According to ML-HSE, Mn on the Co site (Mn_{Co}) in MnCoMgO4 in P2/m, No. 10 (remark: further charges may be stable) has an E(+1/0) - E_VBM of 1.6 eV.
At the ML-HSE level, P vacancy in ZnIn2SiP4 in I-42m (remark: further charges may be stable) shows an E(+1/0) - E_VBM of 1.1 eV.
At the ML-r2SCAN with HSE06 band edges level, the O vacancy (V_{O}) in InYSrO4 in Pca21, No. 29 (remark: further charges may be stable) shows an E(+1/0) - E_VBM of 2.8 eV.
According to ML-r2SCAN with HSE06 band edges, a Cl atom occupying an O lattice site (Cl_{O}) in rock salt cadmium monoxide (remark: further charges may be stable) has an E(+1/0) - E_VBM of 0.9 eV.
According to ML-DD-RSH-CAM, a Nb atom occupying an Al lattice site (Nb_{Al}) in AlAuTe2 in Ibam, No. 72 (remark: further charges may be stable) has an E(+1/0) - E_VBM of 0.4 eV.
According to ML-HSE, As on V's site in VO(AsO4) in P4/n (remark: further charges may be stable) has an E(+1/0) - E_VBM of 1.1 eV.
At the ML-r2SCAN with HSE06 band edges level, a Fe atom occupying an Al lattice site (Fe_{Al}) in aluminium oxide in C2/m, No. 12 (remark: further charges may be stable) shows an E(+1/0) - E_VBM of 1.1 eV.
According to ML-HSE, N on O's site in SiP2O7 in P63/m (remark: further charges may be stable) has an E(+1/0) - E_VBM of 0.8 eV.
At the ML-DD-RSH-CAM level, an interstitial H atom (H_{i}) in WSc6O12 in R-3, No. 148 (remark: further charges may be stable) shows an E(+1/0) - E_VBM of 4.4 eV.
At the ML-r2SCAN+rVV10 with HSE06 band edges level, a Rb self-interstitial (Rb_{i}) in RbPS2 in R-3m, No. 166 (remark: further charges may be stable) shows an E(+1/0) - E_VBM of 2.0 eV.
According to ML-HSE, an Al atom occupying a Mg lattice site (Al_{Mg}) in Cd2MgSe2S in Cmc21, No. 36 (remark: further charges may be stable) has an E(+1/0) - E_VBM of 2.5 eV.
According to ML-HSE, an O self-interstitial (O_{i}) in Ta3YO9 in Pnma, No. 62 (remark: further charges may be stable) has an E(+1/0) - E_VBM of 1.1 eV.
At the ML-r2SCAN with HSE06 band edges level, a Ti atom occupying a Sc lattice site (Ti_{Sc}) in ScAgO2 in R-3m, No. 166 (remark: further charges may be stable) shows an E(+1/0) - E_VBM of 2.7 eV.
According to ML-HSE, a Zr atom occupying an Y lattice site (Zr_{Y}) in yttrium oxide sulfide in P-3m1, No. 164 (remark: further charges may be stable) has an E(+1/0) - E_VBM of 3.7 eV.
At the ML-r2SCAN+rVV10 with HSE06 band edges level, the Se vacancy (V_{Se}) in LaBiSe3 in P-1, No. 2 (remark: further charges may be stable) shows an E(+1/0) - E_VBM of 1.2 eV.
At the ML-HSE level, interstitial Au in BaAu2O2 in Pnma (remark: further charges may be stable) shows an E(+1/0) - E_VBM of 1.7 eV.
At the ML-HSE level, a Li atom occupying a Zn lattice site (Li_{Zn}) in Zn2MgN2 in P-3m1, No. 164 (remark: further charges may be stable) shows an E(+1/0) - E_VBM of 0.0 eV.
At the ML-HSE level, Cu on Zn's site in CdZnO2 in Pna21 (remark: further charges may be stable) shows an E(+1/0) - E_VBM of 0.5 eV.
At the ML-DD-RSH-CAM level, Nb on Ti's site in BaTiF6 in R-3m (remark: further charges may be stable) shows an E(+1/0) - E_VBM of 7.2 eV.
According to ML-HSE, a Fe atom occupying a Ga lattice site (Fe_{Ga}) in ordered In0.25Ga1.75O3 in P-1, No. 2 (remark: further charges may be stable) has an E(+1/0) - E_VBM of 0.8 eV.
At the ML-HSE level, an interstitial Li atom (Li_{i}) in gallium orthoniobate in C2/m, No. 12 (remark: further charges may be stable) shows an E(+1/0) - E_VBM of 4.4 eV.
According to ML-HSE, a F atom occupying a S lattice site (F_{S}) in ZrCuNaS3 in Cmcm, No. 63 (remark: further charges may be stable) has an E(+1/0) - E_VBM of 1.4 eV.
According to ML-r2SCAN with HSE06 band edges, a Si self-interstitial (Si_{i}) in SrSi7N10 in Pc, No. 7 (remark: further charges may be stable) has an E(+1/0) - E_VBM of 3.5 eV.
At the ML-DD-RSH-CAM level, the P vacancy (V_{P}) in Sr4P2O in I4/mmm, No. 139 (remark: further charges may be stable) shows an E(+1/0) - E_VBM of 2.2 eV.